Estimates from a network trained on simulations for real and hypothetical materials (not simulated directly):

- junction between InxGa1−xAs (x = 0.0625) and Zn0.1875Mg0.8125S0.875Se0.125 (substrate: Si0.8125Ge0.1875(110)): ML-HSE06+SOC (remark: this method failed a lab check) VBO (first layer − the second layer) 2.37 eV
- junction between Zn0.1875Mg0.8125Se0.625Te0.375 and In0.25Al0.6875Ga0.0625P0.3125Sb0.6875 (substrate: GaSb(110)): ML-HSE06+SOC (remark: this method failed a lab check) VBO (first layer − the second layer) -1.40 eV
- junction between Si1−xGex (x = 0.78125) and Si1−xGex (x = 0.625) (substrate: Ge(110)): ML-HSE06+SOC (remark: this method failed a lab check) VBO (first layer − the second layer) 0.09 eV
- junction between InxGa1−xP (x = 0.6875) and Al0.9375Ga0.0625As0.5625Sb0.4375 (substrate: GaAs0.4375Sb0.5625(110)): ML-HSE06+SOC (remark: this method failed a lab check) VBO (first layer − the second layer) -0.29 eV
- Cd0.875Mg0.125Te/CdSe0.5625Te0.4375 on In0.375Al0.625Sb(110): ML-HSE06+SOC (remark: this method failed a lab check) VBO (first layer − the second layer) 0.39 eV
- Al0.3125Ga0.6875P0.75Sb0.25/MgS0.5625Te0.4375 on InP(001): ML-HSE06+SOC (remark: this method failed a lab check) VBO (first layer − the second layer) 1.03 eV
- junction between ZnS1−xTex (x = 0.5) and AlAs (substrate: ZnTe(110)): ML-HSE06+SOC (remark: this method failed a lab check) VBO (first layer − the second layer) -0.13 eV
- junction between In0.375Ga0.625As0.6875Sb0.3125 and InxGa1−xAs (x = 0.25) (substrate: AlAs0.625Sb0.375(001)): ML-HSE06+SOC (remark: this method failed a lab check) VBO (first layer − the second layer) 0.32 eV
- In0.5Ga0.5P/InAs on GaP0.8125Sb0.1875(001): ML-HSE06+SOC (remark: this method failed a lab check) VBO (first layer − the second layer) -0.83 eV
- junction between InAs and Al0.5Ga0.5As0.75Sb0.25 (substrate: InP(001)): ML-HSE06+SOC (remark: this method failed a lab check) VBO (first layer − the second layer) 0.07 eV
- junction between HgxMg1−xTe (x = 0.375) and Hg0.5Mg0.5S0.125Se0.125Te0.75 (substrate: CdTe(001)): ML-HSE06+SOC (remark: this method failed a lab check) VBO (first layer − the second layer) -0.07 eV
- AlAs0.875Sb0.125/Al0.3125Ga0.6875P on GaAs(001): ML-HSE06+SOC (remark: this method failed a lab check) VBO (first layer − the second layer) 0.22 eV
- Zn0.1875Cd0.8125Se/In0.6875Ga0.3125As0.5P0.5 on GaAs0.125P0.875(001): ML-HSE06+SOC (remark: this method failed a lab check) VBO (first layer − the second layer) -0.58 eV
- junction between InxAl1−xAs (x = 0.75) and Cd0.125Hg0.875S0.4375Te0.5625 (substrate: InAs(001)): ML-HSE06+SOC (remark: this method failed a lab check) VBO (first layer − the second layer) -0.20 eV
- junction between Al0.75Ga0.25As0.5P0.5 and InxGa1−xP (x = 0.25) (substrate: GaSb(001)): ML-HSE06+SOC (remark: this method failed a lab check) VBO (first layer − the second layer) -0.17 eV
- AlAs0.375P0.625/GaAs0.25P0.75 on GaAs(110): ML-HSE06+SOC (remark: this method failed a lab check) VBO (first layer − the second layer) -0.54 eV